{"compound": "Ba2Mg16In", "space_group": "No. 160", "method": "ML-r²SCAN", "θ_D [K]": 342}
{"compound": "Bi2Te2O", "space_group": "No. 166", "method": "ML-r²SCAN+rVV10 and r²SCAN", "mean LO phonon frequency ω_LO [meV]": 23.8}